Estimates, from a fitted model

For each compound: ML-estimated band gap [eV]; ML-estimated atomic volume [Å³ per atom]; ML-estimated Debye temperature θ_D [kelvin]
LiBiSe2 = 0.21, 24.1, 204
La2Se5Pb = 0.86, 26.7, 214
LiCd12AlS20Si3 = 2.94, 22.6, 242
Y0.8Al1.18Ni0.97O4 (Fd-3m) = 3.48, 10.25, 617
magnesium germanium diarsenide = 1.49, 24.3, 296
Sr2TbTaO6 = 4.47, 14.24, 425
Rb0.6Cs0.4GeDy3O7 = 4.96, 14.99, 375
N3.2C36.8H42 (P-1) = 2.77, 9.31, 285
La5Zn6O4S7 = 2.71, 18.90, 297
Na1.16Gd0.78Sm0.4Sb0.66O4 = 4.14, 13.63, 408
BiSbYO4F = 2.47, 14.79, 326
CeAs0.42P1.58H2CO6 = 3.50, 12.47, 364
Co2BP3O12 = 3.49, 11.16, 542
Cd3W0.08Te0.92O6 = 2.97, 12.92, 341
PbFeO2N (I4/mmm) = 1.62, 13.62, 258
MgGeAs1.4N0.6 = 1.55, 19.95, 356